Machine-learning estimates, not calculations

At the estimated r2SCAN+rVV10 level, Pm-3n Nb3Pt(110) on P3121 GeO2(10-11) (remark: this method failed a lab check: work of separation) shows a work of separation of 3.5 J/m².
At the estimated r2SCAN+rVV10 level, P63/mcm Hf5Ge3(10-10) on Pmc21 AlGaN2(100) [wurtzite (11-20)] (remark: this method failed a lab check: work of separation) shows a work of separation of 3.2 J/m².
According to estimated r2SCAN+rVV10, a film of Mo (110) (Im-3m) on RbHoS2 (0001) (R-3m) (remark: this method failed a lab check: work of separation) has a work of separation of 0.3 J/m².
According to estimated r2SCAN+rVV10, a film of YH2 (111) (Fm-3m) on W (110) (Im-3m) has a work of separation of 2.7 J/m².
According to estimated r2SCAN+rVV10, a film of Ti5Si3 (10-10) (P63/mcm) on GeS (001) (Pnma) (remark: this method failed a lab check: work of separation) has a work of separation of 3 J/m².
At the estimated r2SCAN+rVV10 level, a film of WC (10-10) (P-6m2) on Pd13Te3 (100) (Fd-3m) shows a work of separation of 3.4 J/m².
According to estimated r2SCAN+rVV10, a film of SmRh (100) (Pm-3m) on Pt2Ge (10-11) (P-62m) has a work of separation of 3.8 J/m².
According to estimated r2SCAN+rVV10, a film of Pd3Te2 (010) (Cmcm) on ScS (100) (Fm-3m) has a work of separation of 1.4 J/m².
According to estimated r2SCAN+rVV10, a film of InGaAs2 (001) (P-4m2) [zincblende (100)] on Mg3P2 (100) (Ia-3) has a work of separation of 1 J/m².
At the estimated r2SCAN+rVV10 level, a film of Nb6C5 (11-1) (C2/m) on Zr3O (10-11) (R-3c) shows a work of separation of 4 J/m².
At the estimated r2SCAN+rVV10 level, a film of CdS (110) (F-43m) on MgH2 (101) (P42/mnm) shows a work of separation of 0.7 J/m².
At the estimated r2SCAN+rVV10 level, a film of Nb3Sn (100) (Pm-3n) on Ti3AlC (100) (Pm-3m) shows a work of separation of 3.3 J/m².
At the estimated r2SCAN+rVV10 level, Cmcm CaPtO3(110) on P2/c Lu2WO6(001) shows a work of separation of 2.7 J/m².
According to estimated r2SCAN+rVV10, a film of SrPd5 (10-10) (P6/mmm) on HfRu (110) (Pm-3m) has a work of separation of 4.4 J/m².
At the estimated r2SCAN+rVV10 level, a film of CaF2 (111) (Fm-3m) on Ar (111) (Fm-3m) shows a work of separation of 0.2 J/m².
According to estimated r2SCAN+rVV10, a film of BaCu2Se2 (101) (Pnma) on Ge2Sb2Te5 (0001) (P-3m1) has a work of separation of 0.4 J/m².